Surrogate-model predictions

Formula  Method  Work of separation (WoS) [J/m2]
orthorhombic trinickel boride (001)/orthorhombic tantalum monoboride (010) junction  ML-r²SCAN+rVV10  5.77
hexagonal Nb5N6(10-10)/tetragonal CoPt(001) junction  ML-r²SCAN+rVV10  4.42